Machine-learning estimates, not calculations

TbAs(100) deposited on WS₂(0001) / ML-r²SCAN+rVV10 (remark: this method failed a lab check: work of separation) / interface separation energy 0.42 J m-2
Pd₃S(110) deposited on Nb(100) / ML-r²SCAN+rVV10 / interface separation energy 4.74 J m-2
Mo₂N(001) deposited on hexagonal YSi₂(101̄1) / ML-r²SCAN+rVV10 / interface separation energy 2.15 J m-2
HfSi₂(101)/Ce(001) interface / ML-r²SCAN+rVV10 (remark: this method has passed no lab check, and failed one on pairs that react) / work of interfacial separation per unit area 2.92 J m-2
Ta₅Si₃(110) deposited on MgBe₂N₂(0001) / ML-r²SCAN+rVV10 (remark: this method failed a lab check: work of separation) / interface separation energy 2.37 J m-2
V-terminated V₃Si(111)/Ni(001) interface / ML-r²SCAN+rVV10 (remark: this method has passed no lab check, and failed one on pairs that react) / work of interfacial separation per unit area 4.77 J m-2
IrO₂(100) deposited on TaNi₃(010) / ML-r²SCAN+rVV10 / interface separation energy 4.51 J m-2
MoB(112)/Ce(111) interface / ML-r²SCAN+rVV10 (remark: this method has passed no lab check, and failed one on pairs that react) / work of interfacial separation per unit area 3.38 J m-2
CoF₂(110) deposited on BaMg₂As₂(0001) / ML-r²SCAN+rVV10 / interface separation energy 0.98 J m-2
IrO₂(100)/Pt₃Sn(111) interface / ML-r²SCAN+rVV10 (remark: this method has passed no lab check, and failed one on pairs that react) / work of interfacial separation per unit area 2.35 J m-2
Ta-terminated Ta₂AlC(0001)/Cu₃Au(111) interface / ML-r²SCAN+rVV10 (remark: this method has passed no lab check, and failed one on pairs that react) / work of interfacial separation per unit area 4.14 J m-2
Ti₂N(101)/AgMg(110) interface / ML-r²SCAN+rVV10 (remark: this method has passed no lab check, and failed one on pairs that react) / work of interfacial separation per unit area 2.21 J m-2
P-62m Yb3Si5(10-11) on P63/mmc MoS2(0001) / ML-r²SCAN+rVV10 (remark: this method failed a lab check: work of separation) / interface separation energy 0.86 J m-2
PtSe₂(0001) deposited on BaPd(010) / ML-r²SCAN+rVV10 / interface separation energy 1.04 J m-2
SrMg(111) deposited on LaB₆(111) / ML-r²SCAN+rVV10 / interface separation energy 1.8 J m-2
ZnGeN₂(010) deposited on MgNb₂O₆(100) / ML-r²SCAN+rVV10 / interface separation energy 1.53 J m-2
GaPO₄(011̄2)/La(111) interface / ML-r²SCAN+rVV10 (remark: this method failed a lab check: a work of adhesion's change between two substrates) / work of interfacial separation per unit area 2.46 J m-2
ZrGe(001) deposited on Y₂Si₂O₇(110) / ML-r²SCAN+rVV10 (remark: this method failed a lab check: work of separation) / interface separation energy 1.16 J m-2
LiTl(100) deposited on NbGe₂(101̄1) / ML-r²SCAN+rVV10 / interface separation energy 1.63 J m-2
MgB₂(101̄0) deposited on BeS(111)B / ML-r²SCAN+rVV10 (remark: this method failed a lab check: work of separation) / interface separation energy 2.39 J m-2
cubic CuI(110) deposited on BaTiF₆(112̄0) / ML-r²SCAN+rVV10 / interface separation energy 0.18 J m-2
TiTc(100) deposited on SrZnF₄(001) / ML-r²SCAN+rVV10 (remark: this method failed a lab check: work of separation) / interface separation energy 1.34 J m-2
Pm-3m KHgF3(100) on Fm-3m Ar(100) / ML-r²SCAN+rVV10 / interface separation energy 0.15 J m-2
LaCu₂(101̄1) deposited on BeO(101̄0) / ML-r²SCAN+rVV10 (remark: this method failed a lab check: work of separation) / interface separation energy 0.94 J m-2